Estimated by a model fitted to DFT

rhombohedral CuRhO2(10-14) deposited on orthorhombic PtO2(010) by ML-r2SCAN+rVV10 → work of separation W_sep 3.41 J/m^2
cubic Mo(110) deposited on hexagonal Nb3Te4(10-10) by ML-r2SCAN+rVV10 → work of separation W_sep 2.14 J/m^2
monoclinic TaS3(10-2) deposited on cubic Nb(100) by ML-r2SCAN+rVV10 → work of separation W_sep 3.37 J/m^2
Pd(111)–CaZrO3(001) interface by ML-r2SCAN+rVV10 (remark: this method failed a lab check: a work of adhesion's change between two substrates) → work of separation W_sep 1.36 J/m^2
cubic Rh2P(110) deposited on cubic Cu(110) by ML-r2SCAN+rVV10 → work of separation W_sep 2.83 J/m^2
cubic TiNiSn(110) deposited on TiO2(110) [P42/mnm] by ML-r2SCAN+rVV10 → work of separation W_sep 1.48 J/m^2
orthorhombic SrSn(001) deposited on rhombohedral Ti5Al2C3(0001) by ML-r2SCAN+rVV10 → work of separation W_sep 2.01 J/m^2
cubic ScPt3(111) deposited on cubic NdHg(111) by ML-r2SCAN+rVV10 → work of separation W_sep 3.14 J/m^2
tetragonal V8N(110) deposited on cubic GeTe(100) by ML-r2SCAN+rVV10 (remark: this method failed a lab check: work of separation) → work of separation W_sep 3.46 J/m^2
hexagonal Tm(0001) deposited on rhombohedral Pt2Te3(0001) by ML-r2SCAN+rVV10 → work of separation W_sep 2.34 J/m^2
I4/mmm TaNi2(001) on P4/mmm MnPt(101) by ML-r2SCAN+rVV10 → work of separation W_sep 3.95 J/m^2
CuAu(101) on In2O3(01−12) (corundum structure) by ML-r2SCAN+rVV10 (remark: this method failed a lab check: a work of adhesion's change between two substrates) → work of separation W_sep 1.51 J/m^2